# Neural-network predictions for real and hypothetical materials (not first-principles results)

1. Lu₂Be₄B₄H₂₂C₁₉O₁₅ (C2): ML-r²SCAN+rVV10 effective mass of a hole (m*h) 5.7 m_e
2. film of cubic NbN(100) on cubic BAs(110), coincidence cell 3: ML-r²SCAN+rVV10 with HSE06 band edges (remark: this method failed a lab check) n-type barrier height 1.57 eV
3. film of tetragonal Sn(110) on cubic FeSi(100): ML-r²SCAN+rVV10 with HSE06 band edges (remark: this method failed a lab check) n-type barrier height 0.75 eV
4. a-Al₂O₃ with a Pt₃Cu metal gate: ML-r2SCAN (remark: a learned potential made the glass) unrelaxed Wad 1.35 J m⁻²
5. ordered Ga₀.₇₅In₀.₂₅ (Pm3̄n), (2 1 0) face: ML-r2SCAN γ_surf 0.44 J m⁻²
6. BaSO₄(001) (baryte structure) with a Hf(0001) overlayer: ML-r²SCAN+rVV10 with HSE06 band edges n-type barrier height 2.82 eV
7. amorphous 78BaO·22TiO₂: ML-r²SCAN with HSE06's shift (remark: a learned potential made the glass; this method failed a lab check) estimated band gap energy by the Tauc method 4.16 eV
8. interface of GaSb with InAsSb (Sb fraction 0.25) on In₀.₂₅Al₀.₇₅Sb(001): ML-HSE06+SOC (remark: this method failed a lab check) valence band lineup (first layer measured from the second layer) 0.38 eV
9. Na₂TiF₅ (P2₁/c): ML-r²SCAN+rVV10 heat of formation -3.40 eV atom⁻¹
10. interface of InP with In₀.₅₆₂₅Al₀.₄₃₇₅As₀.₃₇₅P₀.₆₂₅ on In₀.₇₅Al₀.₂₅As(001): ML-HSE06+SOC (remark: this method failed a lab check) valence band lineup (first layer measured from the second layer) -0.05 eV
11. CrF4 (Fdd2): ML-r2SCAN effective mass of a hole (m*h) 19.4 m_e
12. amorphous Ag₄₃Sb₅₇: ML-r²SCAN+rVV10 (remark: a learned potential made the glass) Young's modulus 41.0 GPa